Surrogate-model predictions for possibly hypothetical materials (not first-principles results)

ML-DFT-r2SCAN gives the (110) surface of Na5SbO5 [C2/m] a surface energy of 0.62 J/m2.

ML-DFT-r2SCAN predicts that the (100) surface of Sc2TeO6 [P42/mnm] has a surface energy of 1.31 J/m2.

ML-DFT-r2SCAN gives the (101) surface of Ru2AlGe2 [I4/mmm] a surface energy of 1.36 J/m2.

ML-DFT-r2SCAN gives the (001) surface of YMg2P2 [P4/nmm] a surface energy of 0.61 J/m2.